interface of In₀.₆₈₇₅Ga₀.₃₁₂₅As₀.₃₇₅P₀.₆₂₅ with In₀.₀₆₂₅Al₀.₃₁₂₅Ga₀.₆₂₅As grown on InP(001) | ML-HSE06 + spin-orbit coupling (remark: this method failed a lab check) | band offset CBM(In₀.₀₆₂₅Al₀.₃₁₂₅Ga₀.₆₂₅As) − CBM(In₀.₆₈₇₅Ga₀.₃₁₂₅As₀.₃₇₅P₀.₆₂₅) 0.27 eV
interface of InAlP (In content 93.75%) with In₀.₄₃₇₅Al₀.₅₆₂₅As₀.₅Sb₀.₅ grown on InAs(110) | ML-HSE06 + spin-orbit coupling (remark: this method failed a lab check) | band offset CBM(In₀.₄₃₇₅Al₀.₅₆₂₅As₀.₅Sb₀.₅) − CBM(In₀.₉₃₇₅Al₀.₀₆₂₅P) 0.64 eV
interface of InAlAs (In content 6.25%) with AlP grown on GaAs(001) | ML-HSE06 + spin-orbit coupling (remark: this method failed a lab check) | band offset CBM(AlP) − CBM(In₀.₀₆₂₅Al₀.₉₃₇₅As) -0.47 eV
interface of In₀.₃₇₅Ga₀.₆₂₅As₀.₅P₀.₅ with GaAs grown on InP(001) | ML-HSE06 + spin-orbit coupling (remark: this method failed a lab check) | band offset CBM(GaAs) − CBM(In₀.₃₇₅Ga₀.₆₂₅As₀.₅P₀.₅) -0.04 eV
interface of InGaP (In content 50%) with AlP grown on AlP(001) | ML-HSE06 + spin-orbit coupling (remark: this method failed a lab check) | band offset CBM(AlP) − CBM(In₀.₅Ga₀.₅P) -0.44 eV
interface of AlGaSb (Al content 56.25%) with In₀.₉₃₇₅Ga₀.₀₆₂₅As₀.₅Sb₀.₅ grown on InAs(001) | ML-HSE06 + spin-orbit coupling (remark: this method failed a lab check) | band offset CBM(In₀.₉₃₇₅Ga₀.₀₆₂₅As₀.₅Sb₀.₅) − CBM(Al₀.₅₆₂₅Ga₀.₄₃₇₅Sb) -1.05 eV
Hg0.6875Cd0.3125Te/Zn0.0625Cd0.9375Se0.125Te0.875 on CdTe(001) | ML-HSE06 + spin-orbit coupling (remark: this method failed a lab check) | band offset CBM(Zn₀.₀₆₂₅Cd₀.₉₃₇₅Se₀.₁₂₅Te₀.₈₇₅) − CBM(Hg₀.₆₈₇₅Cd₀.₃₁₂₅Te) 0.72 eV
interface of In₀.₅Al₀.₃₇₅Ga₀.₁₂₅As with GaSb grown on InAs(001) | ML-HSE06 + spin-orbit coupling (remark: this method failed a lab check) | band offset CBM(GaSb) − CBM(In₀.₅Al₀.₃₇₅Ga₀.₁₂₅As) 0.49 eV
interface of In₀.₈₇₅Ga₀.₁₂₅As₀.₈₁₂₅Sb₀.₁₈₇₅ with In₀.₁₂₅Al₀.₃₁₂₅Ga₀.₅₆₂₅As₀.₆₈₇₅P₀.₃₁₂₅ grown on GaAs(001) | ML-HSE06 + spin-orbit coupling (remark: this method failed a lab check) | band offset CBM(In₀.₁₂₅Al₀.₃₁₂₅Ga₀.₅₆₂₅As₀.₆₈₇₅P₀.₃₁₂₅) − CBM(In₀.₈₇₅Ga₀.₁₂₅As₀.₈₁₂₅Sb₀.₁₈₇₅) 0.85 eV
interface of AlGaAs (Al content 25%) with AlAs grown on AlAs₀.₅₆₂₅P₀.₄₃₇₅(001) | ML-HSE06 + spin-orbit coupling (remark: this method failed a lab check) | band offset CBM(AlAs) − CBM(Al₀.₂₅Ga₀.₇₅As) -0.28 eV
InAs/In0.1875Al0.3125Ga0.5As on In0.75Al0.25As(001) | ML-HSE06 + spin-orbit coupling (remark: this method failed a lab check) | band offset CBM(In₀.₁₈₇₅Al₀.₃₁₂₅Ga₀.₅As) − CBM(InAs) 0.54 eV
interface of InGaAs (In content 31.25%) with ZnSTe (Te content 37.5%) grown on ZnTe(110) | ML-HSE06 + spin-orbit coupling (remark: this method failed a lab check) | band offset CBM(ZnS₀.₆₂₅Te₀.₃₇₅) − CBM(In₀.₃₁₂₅Ga₀.₆₈₇₅As) 0.68 eV
interface of InAsP (P content 6.25%) with AlGaSb (Al content 62.5%) grown on InAs₀.₉₃₇₅Sb₀.₀₆₂₅(001) | ML-HSE06 + spin-orbit coupling (remark: this method failed a lab check) | band offset CBM(Al₀.₆₂₅Ga₀.₃₇₅Sb) − CBM(InAs₀.₉₃₇₅P₀.₀₆₂₅) 1.35 eV
interface of AlAs with AlGaP (Al content 75%) grown on Al₀.₈₇₅Ga₀.₁₂₅Sb(110) | ML-HSE06 + spin-orbit coupling (remark: this method failed a lab check) | band offset CBM(Al₀.₇₅Ga₀.₂₅P) − CBM(AlAs) -0.33 eV
interface of Si with HgZnS (Hg content 37.5%) grown on Ge(001) | ML-HSE06 + spin-orbit coupling (remark: this method failed a lab check) | band offset CBM(Hg₀.₃₇₅Zn₀.₆₂₅S) − CBM(Si) 0.07 eV
interface of InGaAs (In content 93.75%) with AlAsSb (Sb content 37.5%) grown on Al₀.₀₆₂₅Ga₀.₉₃₇₅As(001) | ML-HSE06 + spin-orbit coupling (remark: this method failed a lab check) | band offset CBM(AlAs₀.₆₂₅Sb₀.₃₇₅) − CBM(In₀.₉₃₇₅Ga₀.₀₆₂₅As) 0.71 eV
interface of AlAsP (P content 12.5%) with Si₀.₅₉₃₇₅Ge₀.₂₈₁₂₅Sn₀.₁₂₅ grown on In₀.₂₅Ga₀.₇₅As(110) | ML-HSE06 + spin-orbit coupling (remark: this method failed a lab check) | band offset CBM(Si₀.₅₉₃₇₅Ge₀.₂₈₁₂₅Sn₀.₁₂₅) − CBM(AlAs₀.₈₇₅P₀.₁₂₅) -0.27 eV
interface of AlAsP (P content 50%) with InAlAs (In content 50%) grown on InP(110) | ML-HSE06 + spin-orbit coupling (remark: this method failed a lab check) | band offset CBM(In₀.₅Al₀.₅As) − CBM(AlAs₀.₅P₀.₅) 0.09 eV
interface of InGaAs (In content 68.75%) with Al₀.₁₂₅Ga₀.₈₇₅As₀.₁₈₇₅Sb₀.₈₁₂₅ grown on InP(001) | ML-HSE06 + spin-orbit coupling (remark: this method failed a lab check) | band offset CBM(Al₀.₁₂₅Ga₀.₈₇₅As₀.₁₈₇₅Sb₀.₈₁₂₅) − CBM(In₀.₆₈₇₅Ga₀.₃₁₂₅As) 0.90 eV
Zn0.875Mg0.125Te/GaSb on InP(001) | ML-HSE06 + spin-orbit coupling (remark: this method failed a lab check) | band offset CBM(GaSb) − CBM(Zn₀.₈₇₅Mg₀.₁₂₅Te) -0.46 eV
interface of Al₀.₉₃₇₅Ga₀.₀₆₂₅As₀.₆₈₇₅P₀.₃₁₂₅ with In₀.₃₁₂₅Al₀.₆₈₇₅As₀.₄₃₇₅P₀.₅₆₂₅ grown on GaAs(001) | ML-HSE06 + spin-orbit coupling (remark: this method failed a lab check) | band offset CBM(In₀.₃₁₂₅Al₀.₆₈₇₅As₀.₄₃₇₅P₀.₅₆₂₅) − CBM(Al₀.₉₃₇₅Ga₀.₀₆₂₅As₀.₆₈₇₅P₀.₃₁₂₅) 0.12 eV
InP/GaAs0.6875P0.3125 on GaAs(001) | ML-HSE06 + spin-orbit coupling (remark: this method failed a lab check) | band offset CBM(GaAs₀.₆₈₇₅P₀.₃₁₂₅) − CBM(InP) 0.31 eV
interface of AlGaSb (Al content 43.75%) with InGaSb (In content 6.25%) grown on GaSb(110) | ML-HSE06 + spin-orbit coupling (remark: this method failed a lab check) | band offset CBM(In₀.₀₆₂₅Ga₀.₉₃₇₅Sb) − CBM(Al₀.₄₃₇₅Ga₀.₅₆₂₅Sb) -0.38 eV
interface of InAsP (P content 87.5%) with InPSb (Sb content 31.25%) grown on GaSb(110) | ML-HSE06 + spin-orbit coupling (remark: this method failed a lab check) | band offset CBM(InP₀.₆₈₇₅Sb₀.₃₁₂₅) − CBM(InAs₀.₁₂₅P₀.₈₇₅) 0.14 eV
AlSb/GaP on InAs(001) | ML-HSE06 + spin-orbit coupling (remark: this method failed a lab check) | band offset CBM(GaP) − CBM(AlSb) -0.99 eV
interface of InAsP (P content 43.75%) with InAlAs (In content 75%) grown on AlP(001) | ML-HSE06 + spin-orbit coupling (remark: this method failed a lab check) | band offset CBM(In₀.₇₅Al₀.₂₅As) − CBM(InAs₀.₅₆₂₅P₀.₄₃₇₅) 0.14 eV
GaAs0.25Sb0.75/In0.5Al0.5As on InP(001) | ML-HSE06 + spin-orbit coupling (remark: this method failed a lab check) | band offset CBM(In₀.₅Al₀.₅As) − CBM(GaAs₀.₂₅Sb₀.₇₅) -0.14 eV
Al0.375Ga0.625As0.9375P0.0625/Hg0.0625Zn0.25Cd0.6875S0.0625Se0.9375 on GaAs(001) | ML-HSE06 + spin-orbit coupling (remark: this method failed a lab check) | band offset CBM(Hg₀.₀₆₂₅Zn₀.₂₅Cd₀.₆₈₇₅S₀.₀₆₂₅Se₀.₉₃₇₅) − CBM(Al₀.₃₇₅Ga₀.₆₂₅As₀.₉₃₇₅P₀.₀₆₂₅) -0.97 eV
interface of HgMgS (Hg content 43.75%) with ZnS₀.₃₇₅Se₀.₃₁₂₅Te₀.₃₁₂₅ grown on GaAs(001) | ML-HSE06 + spin-orbit coupling (remark: this method failed a lab check) | band offset CBM(ZnS₀.₃₇₅Se₀.₃₁₂₅Te₀.₃₁₂₅) − CBM(Hg₀.₄₃₇₅Mg₀.₅₆₂₅S) 0.89 eV
interface of InGaAs (In content 56.25%) with CdMgSe (Cd content 6.25%) grown on In₀.₇₅Al₀.₂₅As(001) | ML-HSE06 + spin-orbit coupling (remark: this method failed a lab check) | band offset CBM(Cd₀.₀₆₂₅Mg₀.₉₃₇₅Se) − CBM(In₀.₅₆₂₅Ga₀.₄₃₇₅As) 1.08 eV
Hg0.125Zn0.875S0.125Se0.875/In0.6875Al0.25Ga0.0625As0.4375P0.5625 on In0.9375Ga0.0625P(001) | ML-HSE06 + spin-orbit coupling (remark: this method failed a lab check) | band offset CBM(In₀.₆₈₇₅Al₀.₂₅Ga₀.₀₆₂₅As₀.₄₃₇₅P₀.₅₆₂₅) − CBM(Hg₀.₁₂₅Zn₀.₈₇₅S₀.₁₂₅Se₀.₈₇₅) 0.09 eV
interface of In₀.₇₅Ga₀.₂₅As₀.₁₈₇₅P₀.₈₁₂₅ with ZnCdS (Zn content 31.25%) grown on MgS(110) | ML-HSE06 + spin-orbit coupling (remark: this method failed a lab check) | band offset CBM(Zn₀.₃₁₂₅Cd₀.₆₈₇₅S) − CBM(In₀.₇₅Ga₀.₂₅As₀.₁₈₇₅P₀.₈₁₂₅) -0.22 eV